## KNbO3/Sr0.5Pb0.5HfO3 interface (substrate: LaScO3(001))
an ML model of a dielectric-dependent hybrid+SOC results
remark: this method failed a lab check
hole barrier from the first layer into the second: -0.67 eV

## PbHf0.75Sn0.25O3/LaSc0.5Lu0.5O3 interface (substrate: KNbO3(001))
an ML model of a dielectric-dependent hybrid+SOC results
remark: this method failed a lab check
hole barrier from the first layer into the second: 0.23 eV

## β-Al1.5In0.25Ga0.25O3/β-Al0.5In0.25Ga1.25O3 interface (substrate: β-Ga2O3(−201))
an ML model of a dielectric-dependent hybrid+SOC results
remark: this method failed a lab check
hole barrier from the first layer into the second: -0.34 eV

## β-Al0.75In0.5Ga0.75O3/β-Al1.5Ga0.5O3 interface (substrate: β-Al0.5Ga1.5O3(001))
an ML model of a dielectric-dependent hybrid+SOC results
remark: this method failed a lab check
hole barrier from the first layer into the second: 0.50 eV

## LaScO3/La0.5Y0.5InO3 interface (substrate: LaScO3(001))
an ML model of a dielectric-dependent hybrid+SOC results
remark: this method failed a lab check
hole barrier from the first layer into the second: -0.15 eV

## β-In0.25Ga1.75O3/β-Al1.5In0.5O3 interface (substrate: β-Al0.25Ga1.75O3(−201))
an ML model of a dielectric-dependent hybrid+SOC results
remark: this method failed a lab check
hole barrier from the first layer into the second: 0.19 eV

## β-AlGaO3/β-Ga2O3 on β-Al1.25Ga0.75O3(010)
an ML model of a dielectric-dependent hybrid+SOC results
remark: this method failed a lab check
hole barrier from the first layer into the second: -0.01 eV

## β-Al1.5Ga0.5O3/β-Al0.75In0.5Ga0.75O3 on β-Ga2O3(010)
an ML model of a dielectric-dependent hybrid+SOC results
remark: this method failed a lab check
hole barrier from the first layer into the second: -0.17 eV

## CaHfO3/LaInO3 interface (substrate: PrScO3(001))
an ML model of a dielectric-dependent hybrid+SOC results
remark: this method failed a lab check
hole barrier from the first layer into the second: -0.65 eV

## BaHf0.75Ti0.25O3/K0.5Ag0.5Ta0.25Nb0.75O3 interface (substrate: LaSc0.75In0.25O3(001))
an ML model of a dielectric-dependent hybrid+SOC results
remark: this method failed a lab check
hole barrier from the first layer into the second: -0.51 eV

## KNbO3/Ba0.5Sr0.5TiO3 interface (substrate: KTaO3(001))
an ML model of a dielectric-dependent hybrid+SOC results
remark: this method failed a lab check
hole barrier from the first layer into the second: -0.19 eV

## LaAl0.25Y0.75O3/BaSnO3 interface (substrate: LSAT(001))
an ML model of a dielectric-dependent hybrid+SOC results
remark: this method failed a lab check
hole barrier from the first layer into the second: 0.83 eV